Machine-learning estimates, not calculations

surrogate HSE06 gives the As_Al–Ga_Al center in corundum (Al2O3) an E_b ((As_Al–Ga_Al)^{2+} formed from As_Al^{2+} + Ga_Al^{0}, positive if bound) of 0.01 eV.
ML-estimated HSE06 gives the Mn_i–N_i center in Ge (remark: shallow levels aren't counted) a trap level E_t − E_v (0/+) of 0.35 eV.
estimated r²SCAN gives Au hopping between interstitial positions in Ga2O3 (space group C2/m, monoclinic) (β-phase, q=+3) a migration barrier of 1.07 eV.
ML-predicted HSE06 gives the Br_S–Sc_Zn center in zincblende ZnS (space group F-43m, cubic) an E_b (Fermi level at the conduction band minimum, positive if bound) of 0.54 eV.
ML-estimated HSE06 gives the Fe_Al–Li_i center in AlN an E_b (neutral pair from neutral constituents, positive if bound) of 3.28 eV.
ML-predicted HSE06 predicts that the Be_Mo–N_i center in 2H-MoS2 (space group P6_3/mmc, hexagonal) has an E_b ((Be_Mo–N_i)^{-} formed from Be_Mo^{2-} + N_i^{+}, positive if bound) of 1.98 eV.
ML-predicted r²SCAN gives As hopping between interstitial positions in SiC (space group P6_3mc, hexagonal) (4H, q=0) a migration barrier of 1.81 eV.
ML-HSE06 predicts that Mo on Ga's site next to Ti on Ga's site in wurtzite GaN (space group P63mc) (remark: shallow levels aren't counted) has a trap level E_t − E_v (3+/4+) of 0.32 eV.
ML-predicted HSE06 predicts that Ca on Y's site next to Sc on Y's site in cubic Y2O3 (space group Ia-3) has an E_b ((Ca_Y–Sc_Y)^{+} formed from Ca_Y^{0} + Sc_Y^{+}, positive if bound) of 0.41 eV.
ML-predicted HSE06 gives the Se_O–Co_i center in HfZrO4 (space group Pc, monoclinic) (ordered alloy) (remark: shallow levels aren't counted) a trap level E_t − E_v (0/+) of 4.19 eV.
surrogate HSE06 predicts that Mg on B's site next to Ti on B's site in h-BN (space group P63/mmc) (remark: shallow levels aren't counted) has a trap level E_t − E_v (+/2+) of 0.28 eV.
estimated HSE06 predicts that Ca on Zr's site next to interstitial O in monoclinic ZrO2 (space group P21/c) has an E_b (Fermi level in the middle of the gap, positive if bound) of 0.25 eV.